# Output of a DFT surrogate (not first-principles results)

We ran ML-DFT (r2SCAN) on Sr3CaPo4 (space group I4/mcm) (temperature: 300) and found that its mean lattice thermal conductivity with one isotope of each element at 300 K by the Boltzmann equation in r2SCAN is 2.35 W/(m K).